Surrogate-model predictions

[surrogate HSE06] α-quartz GeO2 (space group P3121), Ca on Ge's site next to In on Ge's site (remark: shallow levels aren't counted): trap level E_t − E_v (-/2-) = 3.22 eV
[ML-HSE06] CaF₂ (space group Fm-3m, cubic), substitutional germanium on the calcium site paired with a calcium-site vacancy (remark: shallow levels aren't counted): trap level E_t − E_v (0/2-) = 5.54 eV
[ML-HSE06] 3C-SiC (space group F-43m), Cl on C's site next to N on C's site: E_bind for E_F at the CBM (positive if bound) = 0.19 eV
[estimated HSE06] theta-Al2O3 (space group C2/m), B on Al's site next to Ti on Al's site (remark: shallow levels aren't counted): trap level E_t − E_v (0/-) = 5.56 eV
[ML-HSE06] GaN, substitutional nickel on the gallium site paired with a vanadium interstitial: E_bind for E_F at the VBM (positive if bound) = 0.98 eV
[ML-r2SCAN] MgO, vacancy-assisted diffusion of substitutional lanthanum on magnesium sites, -1 charge state: migration barrier = 3.01 eV
[ML-predicted HSE06] zincblende SZn (space group F-43m, cubic), vacancy-assisted diffusion of substitutional selenium on sulfur sites, -2 charge state: migration barrier = 2.96 eV
[ML-predicted HSE06] GaP, bromine interstitial migration, -1 charge state: migration barrier = 0.93 eV
[surrogate HSE06] GaInO₄Zn (space group P2/m, monoclinic), substitutional sodium on the gallium site paired with substitutional tin on the indium site, ordered alloy: E_bind for (Na_Ga-Sn_In)[-] from Na_Ga[2-] + Sn_In[+] (positive if bound) = 0.7 eV
[estimated HSE06] HfO₄Zr (space group Pc, monoclinic), substitutional magnesium on the zirconium site paired with substitutional tantalum on the zirconium site, ordered alloy: E_bind for (Mg_Zr-Ta_Zr)[2-] from Mg_Zr[2-] + Ta_Zr[0] (positive if bound) = 0.08 eV
[ML-HSE06] hexagonal La2O3 (space group P-3m1), Sb on La's site next to interstitial H: E_bind for (Sb_La-Hᵢ)[+] from Sb_La[0] + Hᵢ[+] (positive if bound) = 0.57 eV
[ML-predicted HSE06] hexagonal BN (space group P6₃/mmc, hexagonal), vacancy-assisted diffusion of substitutional chlorine on nitrogen sites, +3 charge state: migration barrier = 5.36 eV
[surrogate HSE06] monoclinic ZrO2 (space group P21/c), Mg on Zr's site next to interstitial Na: E_bind for (Mg_Zr-Naᵢ)[-] from Mg_Zr[2-] + Naᵢ[+] (positive if bound) = 1.07 eV
[estimated HSE06] AlN, substitutional carbon on the nitrogen site paired with a native nitrogen interstitial: E_bind for (C_N-Nᵢ)[4-] from C_N[-] + Nᵢ[3-] (positive if bound) = -1.2 eV
[ML-estimated r2SCAN] β-Ga₂O₃ (space group C2/m, monoclinic), cobalt interstitial migration, +2 charge state: migration barrier = 0.27 eV
[surrogate HSE06] bixbyite In₂O₃ (space group Ia-3, cubic), nickel interstitial migration, +3 charge state: migration barrier = 1.06 eV
[ML-estimated HSE06] diamond (C), nickel at a substitutional site paired with a fluorine interstitial: E_bind for neutral pair from neutral constituents (positive if bound) = 3.33 eV
[ML-estimated HSE06] zircon-type O₄SiZr (space group I4₁/amd, tetragonal), tantalum interstitial migration, +5 charge state: migration barrier = 1.07 eV
[ML-r2SCAN] anatase O₂Ti (space group I4₁/amd, tetragonal), palladium interstitial migration, +4 charge state: migration barrier = 1.57 eV
[ML-estimated HSE06] β-N₄Si₃ (space group P6₃/m, hexagonal), substitutional phosphorus on the silicon site paired with a lithium interstitial: E_bind for E_F at the VBM (positive if bound) = -0.66 eV
[estimated HSE06] baddeleyite-type HfO₂, substitutional sodium on the hafnium site paired with a nickel interstitial (remark: shallow levels aren't counted): trap level E_t − E_v (-/2-) = 3.08 eV
[ML-HSE06] zircon-type HfO₄Si, substitutional aluminum on the silicon site paired with substitutional arsenic on the silicon site (remark: shallow levels aren't counted): trap level E_t − E_v (0/2-) = 4.89 eV
[estimated HSE06] cubic O₃Y₂ (space group Ia-3, cubic), chlorine interstitial paired with a nitrogen interstitial (remark: shallow levels aren't counted): trap level E_t − E_v (0/-) = 3 eV
[ML-estimated r2SCAN] Ge, gold interstitial migration, +1 charge state: migration barrier = 0.17 eV